ML-r2SCAN predicts that orthorhombic lanthanum metaphosphate (LaP3O9) (P2_12_12_1, no. 19) has an electron band mass of 32 m_e. ML-r2SCAN gives a-Sn19.8Ti9.9Y4.4O65.9 (remark: a learned potential made the glass) a static dielectric constant ε0 of 17.6. ML-r2SCAN+U and HSE06 gives rhombohedral O12P3TaTi (R3c, no. 161) a high-frequency dielectric constant of 3.08. ML-RPBE gives the (131) surface plane of orthorhombic FeMoSi (Cmcm, no. 63) an E_ads of OH (RPBE) of -0.67 eV. ML-r2SCAN gives amorphous Ta50Mg38La12 oxide (remark: a learned potential made the glass) a static dielectric constant ε0 of 17.1. ML-r2SCAN gives trigonal Cu4Ru4ZnZr3 (P3m1, no. 156) a bulk modulus K of 182 GPa. ML-r2SCAN gives the (010) surface plane of monoclinic Al9Mn3Y (C2/m, no. 12) a work function Φ of 4.22 eV. ML-HSE06 gives a-Al23.5Si10.2Y4.2O62 (remark: a learned potential made the glass) a predicted Eg including tail states of 5.52 eV. ML-r2SCAN gives monoclinic As2Er2Na2O7 (P2_1/c, no. 14) (calculated at 300 K) an isotope-pure lattice thermal conductivity (LTC) of 1.98 W/(m·K). ML-HSE06 gives triclinic AlNb8O48Sb7Ti8 (P1, no. 1) a predicted band-gap energy of 3.43 eV. ML-r2SCAN+rVV10 gives the (100) surface plane of orthorhombic AgO7Se2Ta (Cmcm, no. 63) an E_surf of 0.32 J/m2. ML-r2SCAN gives orthorhombic Hf3SSi2 (Pmmn, no. 59) a shear modulus μ of 87 GPa. ML-r2SCAN+rVV10 gives Sr(111) bonded to ZnF2(110) (rutile structure) (remark: this method failed a lab check) an interfacial work of separation of 1.89 J/m2. ML-r2SCAN+rVV10 gives monoclinic KNdS4Si (P2_1, no. 4) (calculated at 300 K) an isotope-pure lattice thermal conductivity (LTC) of 0.96 W/(m·K). ML-r2SCAN predicts that orthorhombic AsCdSSc (Pca2_1, no. 29) has a clamped-ion permittivity ε∞ computed with the r2SCAN functional of 8.3. ML-r2SCAN predicts that trigonal Li2P2Th (P-3m1, no. 164) (calculated at 300 K) has an isotope-pure lattice thermal conductivity (LTC) of 7.8 W/(m·K).